Values estimated by a neural network for real and hypothetical materials.

We ran ML-r²SCAN+rVV10 on MoC(101̄0) grown on LuS(100) (remark: this method failed a lab check) and found that its work per unit area to separate the interface into two free surfaces is 3.02 J/m².
When a (100) slab of nickel zirconium oxide (Ni₂ZrO₄) (Fd3̄m) is calculated with ML-r2SCAN, the r2SCAN Ead(CO) is -0.65 eV.
We ran ML-r²SCAN+D4 on YSbSe₃ (R3̄) and found that its B0 is 32.3 GPa.
When a neutral Pt vacancy in PtCu intermetallic (Pbam) (in the platinum-rich limit) is calculated with ML-r2SCAN, the defect formation energy is 1.52 eV.
When ZrVSi in contact with AlGaN₂(101̄0) is calculated with ML-r²SCAN with HSE06 band edges (remark: this method failed a lab check), the Schottky barrier Φn is 1.68 eV.
We ran ML-r²SCAN and r²SCAN+rVV10 on copper rhodium selenide (CuRhSe₂) (P2₁/m) and found that its electronic dielectric constant is 14.8.
When IrSn in contact with AlGaN₂(0001̄) is calculated with ML-r²SCAN with HSE06 band edges (remark: this method failed a lab check), the Schottky barrier Φn is 2.51 eV.
We ran ML-r²SCAN+rVV10 on In₂₀.₆Zn₁₃.₂Ge₇.₄O₅₈.₈ glass (remark: a learned potential made the glass) and found that its volumetric mass density is 6.10 g cm⁻³.
We ran ML-r2SCAN on Ti₂₇.₉Si₃.₇Bi₂O₆₆.₃ glass (remark: a learned potential made the glass) and found that its low-frequency dielectric constant is 26.0.
We ran ML-r2SCAN on Gd3Y3Ta2O14 (C2221) and found that its B0 is 165 GPa.
When tungsten vanadium carbide (W₆V₆C) (P1) is calculated with ML-r2SCAN, the B0 is 273 GPa.
When a (110) slab of (CO)(PF₆) (P1) is calculated with ML-r²SCAN+rVV10, the surface formation energy is 0.11 J/m².